Learned estimates of DFT results for real and hypothetical materials (not simulated directly).

ML-r2SCAN meta-GGA gives Hf3In5Cu6Ir6 [Pca21] an elastic modulus c13 of 134 GPa.